formula	space group	system	method	remark	result
melt-quenched amorphous 73.5SiO2·20.5Y2O3·6TiO2	-	-	ML-r2SCAN	a learned potential made the glass	formation energy -3.23 eV/atom
HfMnC	#189	-	ML-r2SCAN	-	bulk modulus 224 GPa
CsCu2NbSe4	#40	Nb_Cu, at the defect's most favorable μ limit	ML-r2SCAN+rVV10 with HSE06 band edges	further charges may be stable	formation energy with Fermi level in mid gap 2.42 eV
Rb3Hg4Sb2	#12	(20-1) facet	ML-PBEsol	-	surface energy 0.29 J/m2
HfO2/largely disordered AlIr interface	-	-	ML-r2SCAN	a learned potential made the glass	unrelaxed work of separation 3.13 J/m²
LiTa3O8	#51	(001) facet, from the bulk band edges	ML-r2SCAN	-	ionization energy 8.50 eV
ErSi/diamond(100) interface	-	-	ML-r2SCAN with HSE06 band edges	this method failed a lab check; 4f levels left out	electron barrier 4.31 eV
Sr2Ca2ReN5	#79	(110) facet	ML-r2SCAN	-	ionization energy 2.94 eV
CaPtAl	#62	(210) facet	ML-r2SCAN	-	work function 3.40 eV
lutetium orthoniobate (LuNbO4)	#109	-	ML-HSE06	without LO-TO splitting	top optical phonon 848 cm-1
interface of PbHf0.75Ge0.25O3 with SrZrO3 (substrate: CaTiO3(001))	-	-	an ML model of a dielectric-dependent hybrid with spin–orbit coupling	this method failed a lab check	electron barrier from the first layer into the second 1.59 eV
SiGe4P4	P1	-	ML-HSE06	-	electronic permittivity 12.4
I4/mcm TlInSe2(100) on P3121 Te(10-10)	-	-	ML-r2SCAN+rVV10	this method failed a lab check	work of separation 0.24 J/m²
Au3VSe4	#182	-	ML-r2SCAN+D4	-	energy of formation -0.25 eV/atom
amorphous P58Al42 oxide	-	-	ML-r2SCAN	a learned potential made the glass	static dielectric constant 4.74
LaAlO3(11−20)–Pt(111) interface	-	-	ML-r2SCAN+rVV10 with HSE06 band edges	-	electron barrier 2.35 eV
BaSrCaWO6	#216	Vac_Sr	ML-r2SCAN with HSE06 band edges	further charges may be stable	transition level above valence band (0/-1) 0.85 eV
WSSe monolayer (S side down) supported on Cu(111)	-	-	ML-r2SCAN+rVV10	-	unrelaxed work of separation 0.84 J/m²
interface of La0.5Y0.5Al0.5In0.5O3 with Sr0.5Pb0.5TiO3 (substrate: AgTaO3(001))	-	-	an ML model of a dielectric-dependent hybrid with spin–orbit coupling	this method failed a lab check	hole barrier from the first layer into the second -1.24 eV
Ca2Ni2Ge2N	#2	-	ML-r2SCAN	-	plasma frequency 3.26 eV
melt-quenched amorphous Si0.41La0.27Ba0.21B0.11O0.734N0.577	-	-	ML-r2SCAN	a learned potential made the glass	static dielectric constant 14.7
melt-quenched amorphous 78SiO2·22BaO	-	-	ML-r2SCAN	a learned potential made the glass	formation energy -3.00 eV/atom
I in Ni at 550 K	-	-	ML-r2SCAN	-	free energy of segregation to grain boundaries -1.33 eV
Sr7Pd4Pt	#2	(01-1) facet	an ML model of the study of adsorption in HSE06+D4 (starting from r2SCAN's structures)	-	adsorption energy of S by HSE06+D4 -2.81 eV